According to ML-r2SCAN+U shifted to the HSE06 gap, tetragonal MnO<sub>6</sub>PtSn [P4<sub>2</sub>nm] has a refractive index in the long-wavelength limit of 2.59.
At the ML-r2SCAN+rVV10 level, the MoO<sub>2</sub> (100)/NiAl (110) interface shows an interface spacing of 1.65 Å.
At the ML-r2SCAN+rVV10 level, the cubic PrN (100)/rhombohedral Ba<sub>3</sub>W<sub>2</sub>O<sub>9</sub> (01-12) interface shows a smallest cross-interface atomic separation of 2.47 Å.
According to ML-r2SCAN with HSE06 band edges, silicon incorporated on the aluminum sublattice in tetragonal Al<sub>4</sub>C<sub>2</sub>STe [I-4] (in the growth environment that most promotes this defect) (remark: further charges may be stable) has an E<sub>f</sub>(q = -1, E<sub>F</sub> = E<sub>VBM</sub>) of 4.41 eV.
At the ML-r2SCAN level, M′-NdO<sub>4</sub>Ta shows a highest LO frequency of the IR-active modes of 824 cm⁻¹.
At the ML-r2SCAN level, monoclinic Ca<sub>3</sub>Co<sub>2</sub>N<sub>3</sub>Si<sub>2</sub> [P2<sub>1</sub>] shows an optical absorption per unit volume of a small spherical particle in water between 700 and 1350 nm of 6.35 μm²/μm³.
According to ML-r2SCAN, trigonal Cu<sub>2</sub>GeLaNi<sub>8</sub>Pd<sub>9</sub> [P3m1] has a N(E<sub>F</sub>) including spin-orbit coupling of 0.73 per eV per atom.
According to ML-r2SCAN with spin–orbit coupling, trigonal AlK<sub>3</sub>O<sub>8</sub>V<sub>2</sub> [P-3m1] has an E<sub>g</sub> (r2SCAN+SOC) of 3.72 eV.